compound, functional, remark, static k value
Ge₂₇Se₆₁S₁₂ glass (at.%), ML-r2SCAN, a learned potential made the glass, 7.27
"In₂O₃–GeO₂–HfO₂–WO₃ glass (31.6 mol% In₂O₃, 35.5 mol% GeO₂, 21.1 mol% HfO₂, 11.8 mol% WO₃)", ML-r2SCAN, a learned potential made the glass, 14.1
amorphous Sb56Si17Zn18In9 oxide, ML-r2SCAN, a learned potential made the glass, 12.5
"Al₇Si₉₃ glass (at.%, 2.383 g/cc)", ML-r2SCAN, a learned potential made the glass, 17.1
"TiO₂–La₂O₃–Sc₂O₃ glass (75.8 mol% TiO₂, 14.3 mol% La₂O₃, 9.9 mol% Sc₂O₃)", ML-r2SCAN, a learned potential made the glass, 26.7
La₂O₃-Al₂O₃-Sc₂O₃ glass (molar ratio 50:30:20), ML-r2SCAN, a learned potential made the glass, 19.7
"Ta₂O₅–Nb₂O₅–PbO–In₂O₃ glass (37.5 mol% Ta₂O₅, 20.8 mol% Nb₂O₅, 33.3 mol% PbO, 8.3 mol% In₂O₃)", ML-r2SCAN, a learned potential made the glass, 20.2
amorphous Sb54Ge31Zn15 oxide, ML-r2SCAN, a learned potential made the glass, 12.3
Ge₃₄As₃₄Se₃₂ glass (at.%), ML-r2SCAN, a learned potential made the glass, 16.2
amorphous Sb60Mg35La5 oxynitride with 25% N, ML-r2SCAN, a learned potential made the glass, 17.8
"Ni₆₁H₃₉ glass (at.%, 1.820 g/cc)", ML-r2SCAN, a learned potential made the glass, 13.1
amorphous Si49Al34Y17 oxide, ML-r2SCAN, a learned potential made the glass, 7.24
amorphous Si56Ge24Nb20 oxide, ML-r2SCAN, a learned potential made the glass, 5.75
amorphous In48Zn30Sn15Hf7 oxide, ML-r2SCAN, a learned potential made the glass, 15.9
amorphous H19Al13Se68, ML-r2SCAN, a learned potential made the glass, 8.1
"glassy Lu₇₂W₂₈ (at.%, 1.810 g/cc)", ML-r2SCAN, a learned potential made the glass, 15.4
Ga₄₂Sn₇As₁₁Se₄₀ glass (at.%), ML-r2SCAN, a learned potential made the glass, 16.2
Ba₀.₅Hf₀.₄₁Zr₀.₀₉O₁.₁₉N₀.₂₁ glass, ML-r2SCAN, a learned potential made the glass, 16.0
"Nb₂O₅–SiO₂ glass (90.5 mol% Nb₂O₅, 9.5 mol% SiO₂)", ML-r2SCAN, a learned potential made the glass, 22.6
"Al₂O₃–Ta₂O₅–ZrO₂–SiO₂ glass (21.7 mol% Al₂O₃, 18.2 mol% Ta₂O₅, 33.6 mol% ZrO₂, 26.6 mol% SiO₂)", ML-r2SCAN, a learned potential made the glass, 12.2
Ge₃₆Si₁₇Te₄₇ glass (at.%), ML-r2SCAN, a learned potential made the glass, 20.7
N₁₀Si₉₀ glass (2.439 g/cc), ML-r2SCAN, a learned potential made the glass, 17.3
amorphous Nb56Y44 oxide, ML-r2SCAN, a learned potential made the glass, 21.6
"amorphous Si-Sr-B-O-N (cation ratio Si:Sr:B = 65:20:15, N/(N+O) = 0.51)", ML-r2SCAN, a learned potential made the glass, 8.1
In₁₇Ge₄₁Te₁₂Se₃₀ glass (at.%), ML-r2SCAN, a learned potential made the glass, 27.7
amorphous Ga56As30Te14, ML-r2SCAN, a learned potential made the glass, 19.0
"HfO₂–Al₂O₃–B₂O₃ glass (79.5 mol% HfO₂, 15.1 mol% Al₂O₃, 5.4 mol% B₂O₃)", ML-r2SCAN, a learned potential made the glass, 15.4
amorphous Ca38Si44H18 at 1.946 g/cm³, ML-r2SCAN, a learned potential made the glass, 13.9
amorphous Ge62Sb9Se15Te14, ML-r2SCAN, a learned potential made the glass, 26.3
"B₂O₃–SnO₂ glass (38.9 mol% B₂O₃, 61.1 mol% SnO₂)", ML-r2SCAN, a learned potential made the glass, 8.7
"HfO₂–Al₂O₃–Y₂O₃ glass (93 mol% HfO₂, 3.7 mol% Al₂O₃, 3.2 mol% Y₂O₃)", ML-r2SCAN, a learned potential made the glass, 18.6
"Al₂O₃–La₂O₃–WO₃ glass (47.9 mol% Al₂O₃, 17.4 mol% La₂O₃, 34.7 mol% WO₃)", ML-r2SCAN, a learned potential made the glass, 12.4